Estimates from a network trained on simulations.

a-Se-Ge-Sb-Ag (27 at.% Ge, 21 at.% Sb and 19 at.% Ag, balance Se) | ML-r2SCAN (remark: a learned potential made the glass) | low-frequency dielectric constant 28
amorphous Si82Zr18 oxynitride with 81% N | ML-r2SCAN (remark: a learned potential made the glass) | low-frequency dielectric constant 11